Neural-network predictions for real and hypothetical materials (not simulated directly)

ML-r2SCAN with hybrid band edges run on a-Al0.5B0.5O0.6N0.6 on MoS2 monolayer (remark: a learned potential made the glass; this method failed a lab check) finished: electron barrier height = 2.37 eV
ML-r2SCAN with hybrid band edges run on a-Sm0.8Ga0.2O1.5 on Si (remark: a learned potential made the glass; this method failed a lab check; 4f levels left out) finished: electron barrier height = 1.44 eV
ML-r2SCAN with hybrid band edges run on amorphous Ti0.9Ta0.1O2.05 on GaN (remark: a learned potential made the glass; this method failed a lab check) finished: electron barrier height = 0.66 eV
ML-r2SCAN with hybrid band edges run on a-Ta0.9Si0.1O2.45 on InGaAs2 (remark: a learned potential made the glass; this method failed a lab check) finished: electron barrier height = 2.05 eV
ML-r2SCAN with hybrid band edges run on a-Be0.9Hf0.1O1.1 on 4H-SiC (remark: a learned potential made the glass; this method failed a lab check) finished: electron barrier height = 1.82 eV
ML-r2SCAN with hybrid band edges run on a-Hf0.8Si0.2O1.45N0.36 on WS2 monolayer (remark: a learned potential made the glass; this method failed a lab check) finished: electron barrier height = 1.70 eV
ML-r2SCAN with hybrid band edges run on a-Ge0.5Ba0.5O0.91N0.39 on MoS2 monolayer (remark: a learned potential made the glass; this method failed a lab check) finished: electron barrier height = 2.21 eV
ML-r2SCAN with hybrid band edges run on amorphous Ga0.7Lu0.3O1.09N0.27 on GaN (remark: a learned potential made the glass; this method failed a lab check) finished: electron barrier height = 0.50 eV
ML-r2SCAN with hybrid band edges run on a-Ga0.7La0.3O1.5 on GaN (remark: a learned potential made the glass; this method failed a lab check) finished: electron barrier height = 0.96 eV
ML-r2SCAN with hybrid band edges, after melting in r2SCAN run on a-Ho0.9Tm0.1O1.5 on Ge (remark: this method failed a lab check; 4f levels left out) finished: electron barrier height = 2.48 eV
ML-r2SCAN with hybrid band edges run on a-Pr0.7Rh0.3O1.5 on InAlAs2 (remark: a learned potential made the glass; this method failed a lab check; 4f levels left out) finished: electron barrier height = 1.15 eV
ML-r2SCAN with hybrid band edges run on a-In0.5Ga0.5O0.91N0.39 on 4H-SiC (remark: a learned potential made the glass; this method failed a lab check) finished: electron barrier height = -1.85 eV
ML-r2SCAN with hybrid band edges run on a-Si0.9Pb0.1O1.71N0.19 on MoS2 monolayer (remark: a learned potential made the glass; this method failed a lab check) finished: electron barrier height = 2.52 eV
ML-r2SCAN with hybrid band edges run on a-Dy0.7Ga0.3O1.5 on Si (remark: a learned potential made the glass; this method failed a lab check; 4f levels left out) finished: electron barrier height = 1.22 eV
ML-r2SCAN with hybrid band edges run on amorphous Ca0.7Si0.3O1.11N0.12 on 4H-SiC (remark: a learned potential made the glass; this method failed a lab check) finished: electron barrier height = 0.39 eV
ML-r2SCAN with hybrid band edges run on amorphous Ti0.9Pb0.1O1.9 on GaN (remark: a learned potential made the glass; this method failed a lab check) finished: electron barrier height = 0.59 eV
ML-r2SCAN with hybrid band edges run on a-Ti0.9Si0.1O2 on MoSe2 monolayer (remark: a learned potential made the glass; this method failed a lab check) finished: electron barrier height = 0.09 eV
ML-r2SCAN with hybrid band edges run on a-Al0.7N0.3O1.5 on GaN (remark: a learned potential made the glass; this method failed a lab check) finished: electron barrier height = 2.50 eV
ML-r2SCAN with hybrid band edges run on a-Ta0.7In0.3O2.2 on Ge (remark: a learned potential made the glass; this method failed a lab check) finished: electron barrier height = 1.61 eV
ML-r2SCAN with hybrid band edges run on amorphous Ca0.6Sc0.4O1.4 on GaN (remark: a learned potential made the glass; this method failed a lab check) finished: electron barrier height = 1.61 eV
ML-r2SCAN with hybrid band edges run on a-Nd0.7Dy0.3O1.5 on WSe2 monolayer (remark: a learned potential made the glass; this method failed a lab check; 4f levels left out) finished: electron barrier height = 2.77 eV
ML-r2SCAN with hybrid band edges run on a-Ba2Er2O5 on GaN (remark: a learned potential made the glass; this method failed a lab check; 4f levels left out) finished: electron barrier height = 1.25 eV
ML-r2SCAN with hybrid band edges run on a-Pr0.9Mg0.1O1.45 on Si (remark: a learned potential made the glass; this method failed a lab check; 4f levels left out) finished: electron barrier height = 1.68 eV
ML-r2SCAN with hybrid band edges run on a-Nb0.7Si0.3O2.35 on MoS2 monolayer (remark: a learned potential made the glass; this method failed a lab check) finished: electron barrier height = 0.55 eV